Approximate values: calculated results with some random noise added.

The entry for Be interstitial migration in wurtzite gallium nitride (#186, q = +2) records the approximate r²SCAN migration barrier (within the (0 0 1) plane) as 0.78 eV.
The migration barrier (within the (0 0 1) plane) that approximate HSE06 assigns to O-vacancy-assisted migration of O-site S in rhombohedral lithium tantalate (#161, q = +2) (remark: The lowest form's or the saddle's largest moves, in the smaller cell and then in HSE06, add up to over 0.8 Å, so HSE06's value is less sure) is 1.53 eV.
Approximate HSE06 migration barrier (in all three dimensions) for Mg interstitial migration in zinc-blende ZnSe (#216, q = +2): about 0.9 eV.
Note on Zn-vacancy-assisted migration of Zn-site Ti in wurtzite zinc oxide (#186, q = 0): migration barrier (within the (0 0 1) plane) with approximate HSE06 is 1.3 eV.
The value we adopt for the approximate r²SCAN migration barrier (in all three dimensions) of Sb migration by the interstitial mechanism in Y3Al5O12 (Ia-3d, garnet, charge +5) (remark: In r2SCAN a form with the displaced host atom further from the guest, or the host further rearranged, lies up to 0.6 eV below the lowest compact form) is 2.70 eV.
System: Ta migration by the interstitial mechanism in La2O3 (P-3m1, hexagonal, charge +2, unpaired electrons: 3); functional: approximate r²SCAN; migration barrier (within the (0 0 1) plane): 2.25 eV.
Evaluating the migration barrier (along [0 0 1]) for Cl migration by the interstitial mechanism in ZrSiO4 (I41/amd, zircon-type, charge -1) (remark: In r2SCAN a form with the displaced host atom further from the guest, or the host further rearranged, lies up to 0.5 eV below the lowest compact form) with approximate r²SCAN gives about 0.4 eV.
The approximate HSE06 prediction for the migration barrier (in all three dimensions) of Fe migration by the vacancy mechanism in Sc2O3 (Ia-3, bixbyite, on Sc's site, paired with a vacancy of Sc, charge -3, unpaired electrons: 5) is 2.2 eV.
We consider B interstitial migration in zircon-type hafnium silicate (#141, q = +3), for which the approximate HSE06 migration barrier (along [0 0 1]) is 0.5 eV.
For the migration barrier (in all three dimensions) of Ga migration by the vacancy mechanism in SiC (F-43m, 3C, on Si's site, paired with a vacancy of Si, charge -2, unpaired electrons: 3) (remark: The lowest form has the vacancy as far from the guest as the definition allows, so they may repel, and be kept together only by the definition; If the spin changes on the way, to 1 unpaired electrons, the barrier in r2SCAN could be as low as 3.69 eV; If the spin changes on the way, to 1 unpaired electrons, the barrier in HSE06 could be as low as 3.60 eV), approximate r²SCAN yields about 3.94 eV.
